1. Al2Ni3B2 in No. 65: ML-r2SCAN VLT (10 nm film) 32.7 %
2. Al3VTi2 in No. 65: ML-r2SCAN VLT (10 nm film) 23.3 %